Surrogate-model predictions

Calculations on the Ta₂Si(112)/LiTl(110) interface with ML-estimated r2SCAN+rVV10 yield a work of separation of 2.16 J/m². Calculations on P63/mmc TiSe(10-10) on Fm-3m ErSb(100) with ML-estimated r2SCAN+rVV10 yield a work of separation of 0.72 J/m². With ML-estimated r2SCAN+rVV10, we obtain for the Ti(0001)/DyCl₃(021) interface (remark: this method failed a lab check: work of separation) a work of separation of 1.15 J/m². Calculations on the ZrRu(100)/NbTe₂(201̄) interface with ML-estimated r2SCAN+rVV10 yield a work of separation of 2.51 J/m². Calculations on the YGa₂(101̄1)/PdGe(111) interface with ML-estimated r2SCAN+rVV10 yield a work of separation of 2.31 J/m². With ML-estimated r2SCAN+rVV10, we obtain for TiN(001) bonded to ZrO₂(001) (baddeleyite structure) (remark: this method failed a lab check: a work of adhesion's change between two substrates) a work of separation of 1.09 J/m². Calculations on the V₃S(110)/YPo(100) interface with ML-estimated r2SCAN+rVV10 yield a work of separation of 1.31 J/m². With ML-estimated r2SCAN+rVV10, we obtain for P6/mmm YGa2(0001) on Cmcm CaAg(001) a work of separation of 1.8 J/m². Calculations on P-6m2 ZrTe(10-10) on Cmc21 BaZnF4(110) with ML-estimated r2SCAN+rVV10 (remark: this method failed a lab check: work of separation) yield a work of separation of 0.49 J/m². Calculations on the Si(111)/SrGa₂Te₄(010) interface with ML-estimated r2SCAN+rVV10 yield a work of separation of 0.84 J/m². Calculations on Ni(111) bonded to MoB(110) (α-MoB type) with ML-estimated r2SCAN+rVV10 (remark: this method has passed no lab check, and failed one on pairs that react) yield a work of separation of 4.25 J/m². Calculations on the SrMg₂N₂(101̄1)/AgInSe₂(110) interface with ML-estimated r2SCAN+rVV10 yield a work of separation of 0.74 J/m².